Surrogate-model predictions.

Calculations on RbBiSeS in R3m with ML-r2SCAN meta-GGA yield a mh of 1.56 m₀.

Calculations on Cs4Si2SnPb in P2_13 with ML-r2SCAN meta-GGA yield a mh of 4.3 m₀.

Calculations on rubidium copper telluride (Rb3CuTe2) in R-3c with ML-r²SCAN+rVV10 yield a mh of 8.2 m₀.

With ML-r2SCAN meta-GGA, we obtain for barium manganese ruthenium oxide (Ba6MnRu2O12) in C2/m a mh of 5.2 m₀.

With ML-r2SCAN meta-GGA, we obtain for SrAg3B2PS8 in P-1 a mh of 1.80 m₀.

With ML-r2SCAN meta-GGA, we obtain for Sr3B2S6 in C2/m a mh of 0.92 m₀.

Calculations on scandium gallium oxide (ScGaO3) in P1 with ML-r²SCAN+rVV10 yield a mh of 3.8 m₀.

Calculations on CdGaSbSe in P4_122 with ML-r²SCAN+rVV10 yield a mh of 0.39 m₀.

With ML-HSE06 with spin-orbit coupling where it matters, averaged at 300 K, over all directions, we obtain for Mg16ZrSn15P32 in I-4 (carriers: holes) an avg. mh* at the HSE06 level of 0.92 m₀.

With ML-r2SCAN meta-GGA, we obtain for KAl2SbO6 in Cmcm a mh of 3.22 m₀.

With ML-r²SCAN+rVV10, we obtain for LaAg3Se3 in R-3 a mh of 0.85 m₀.

With ML-r2SCAN meta-GGA, we obtain for calcium zinc copper arsenide (Ca3Zn2Cu2As4) in P-3m1 a mh of 0.234 m₀.

With ML-r²SCAN+U, we obtain for NiRb2CrO6 in C2/c a mh of 10.8 m₀.

Calculations on SrTe3O8 in C2/c with ML-r2SCAN meta-GGA yield a mh of 2.00 m₀.

With ML-r2SCAN meta-GGA, we obtain for bismuth molybdenum selenide (Bi14Mo5Se36) in C2 a mh of 2.70 m₀.

Calculations on Rb6Na3Zr3Fe2F22 in P-1 with ML-r2SCAN meta-GGA yield a mh of 25.8 m₀.

With ML-r²SCAN+rVV10, we obtain for Mg3SnP2Se2 in P3m1 a mh of 0.91 m₀.

With ML-r2SCAN meta-GGA, we obtain for K3LaTe2O9 in P6_3/mmc a mh of 3.3 m₀.

Calculations on Sr2Sb4SnSe10 in P4_2/mbc with ML-r²SCAN+rVV10 yield a mh of 0.64 m₀.

With ML-r2SCAN meta-GGA, we obtain for apatite-type NaSr3Y(PO4)3F in P-3 a mh of 13.5 m₀.

Calculations on Be13C5N2 in P4/mmm with ML-r2SCAN meta-GGA yield a mh of 0.61 m₀.

Calculations on Rb6SbO12 in R-3 with ML-r2SCAN meta-GGA yield a mh of 17.7 m₀.

Calculations on magnesium zirconium titanium nitride (Mg2ZrTiN4) in P2/m with ML-r2SCAN meta-GGA yield a mh of 0.61 m₀.

With ML-r2SCAN meta-GGA, we obtain for InNb(VO4)2(SO4) in Cc a mh of 5.4 m₀.